In place of calculations or measurements, all entries below give a machine-learned model's estimate of what the named method would yield. Some random noise has been added.

The neutral-pair binding energy for C (Fd-3m) with interstitial Co sitting right next to the Re-on-C substitution, according to ML-estimated HSE06, is about 5.02 eV.
This section concerns a defect pair in bixbyite In2O3 with substitutional Bi on the O site next to Cu substituting for In, whose binding energy (drop in energy from two distant neutral defects to one neutral pair) in ML-estimated HSE06 is 3.7 eV.
ML-estimated HSE06 | a single Au atom replacing Te as a nearest neighbour of the Sc adatom in monolayer MoTe2 | neutral-pair binding energy | 1.9 eV
According to ML-estimated HSE06, the pair dissociation energy (energy needed to split the neutral pair into isolated neutral defects) for an extra Cu atom between lattice sites in the first coordination shell of an extra Ni atom between lattice sites in LaAlO3 (R-3c) equals 0.44 eV.
For rutile SnO2 with substitutional F on the O site sitting right next to an extra F atom between lattice sites (remark: all defects neutral), the defect-defect binding energy expected from ML-estimated HSE06 is about 3.30 eV.
The table lists the ML-estimated HSE06 binding energy (drop in energy from two distant neutral defects to one neutral pair) for the Zr-on-Be substitution and Cl at an interstitial site side by side in BeO as 5.4 eV.
In the ML-estimated HSE06 description of Ti on the B sublattice adjacent to the Ag interstitial in cubic BN, the pair binding energy (energy of the isolated neutral defects minus that of the neutral pair) is about 1.2 eV.
If you need the pairing energy (isolated neutral defects minus neutral pair, positive if bound) for a vacancy on the N sublattice in AlN after capturing an extra N atom between lattice sites, ML-estimated HSE06 gives 8.7 eV.
We report the ML-estimated HSE06 defect binding energy (pair and separate parts all uncharged, positive means bound) for N substituting for O in the first coordination shell of Mn at an interstitial site in β-Ga2O3 as 3.3 eV.
